## Ni2ZrGa (Fm-3m, cubic)
ML-r²SCAN results
bulk resistivity at room temperature: 91 μΩ·cm

## O2Au4Ga (I4/mmm)
ML-r²SCAN results
bulk resistivity at room temperature: 21.0 μΩ·cm

## dimolybdenum nitride (Mo2N) (P-31m, trigonal)
ML-r²SCAN results
bulk resistivity at room temperature: 49 μΩ·cm

## Tb3NdGa20 (Immm, orthorhombic)
ML-r²SCAN results
bulk resistivity at room temperature: 32.5 μΩ·cm

## Hf4Ti7NbC4 (I4/mmm, tetragonal)
ML-r²SCAN results
bulk resistivity at room temperature: 70 μΩ·cm

## Na2Pd3B (P6/mmm, hexagonal)
ML-r²SCAN results
bulk resistivity at room temperature: 9.2 μΩ·cm

## Mg5In2Al (I4/mmm, tetragonal)
ML-r²SCAN results
bulk resistivity at room temperature: 7.0 μΩ·cm

## TbIr2B2 (Fddd, orthorhombic)
ML-r²SCAN results
bulk resistivity at room temperature: 48 μΩ·cm

## Co11Si5 (Pm-3m, cubic)
ML-PBEsol results
bulk resistivity at room temperature: 21.0 μΩ·cm

## Dy3HgSe (Pm, monoclinic)
ML-r²SCAN results
bulk resistivity at room temperature: 98 μΩ·cm

## Hf2TePS2 (P321)
ML-PBEsol results
bulk resistivity at room temperature: 50 μΩ·cm

## Ca2Ni4Ge3Sb (P-4m2)
ML-r²SCAN results
bulk resistivity at room temperature: 23.0 μΩ·cm

## Sm7Zn8B7Rh3C8 (P4/mmm, tetragonal)
ML-r²SCAN results
bulk resistivity at room temperature: 53 μΩ·cm

## TaMgGe (P63/mmc, hexagonal)
ML-r²SCAN results
bulk resistivity at room temperature: 29.4 μΩ·cm

## Sc2Pd2Ge (C2/c, monoclinic)
ML-r²SCAN results
bulk resistivity at room temperature: 67 μΩ·cm

## HoInGaAg2 (Immm, orthorhombic)
ML-r²SCAN results
bulk resistivity at room temperature: 20.0 μΩ·cm

## Bi3MgO7 (Pnma)
ML-r²SCAN results
bulk resistivity at room temperature: 101 μΩ·cm

## SrIrAu (P63/mmc, hexagonal)
ML-r²SCAN results
bulk resistivity at room temperature: 21.0 μΩ·cm

## Ba11Zn6Ga6 (P-6m2, hexagonal)
ML-PBEsol+SOC results
bulk resistivity at room temperature: 207 μΩ·cm

## La5Si2N6 (C2/m, monoclinic)
ML-r²SCAN results
bulk resistivity at room temperature: 68 μΩ·cm

## Ag3Pd (Pmmn, orthorhombic)
ML-r²SCAN results
bulk resistivity at room temperature: 2.58 μΩ·cm

## Ca2PrHf3Sc6P4 (Cmcm, orthorhombic)
ML-r²SCAN results
bulk resistivity at room temperature: 90 μΩ·cm

## Ba3HgTl (Cmcm, orthorhombic)
ML-r²SCAN results
bulk resistivity at room temperature: 97 μΩ·cm

## BiPt3O6 (Cmmm, orthorhombic)
ML-r²SCAN results
bulk resistivity at room temperature: 21.0 μΩ·cm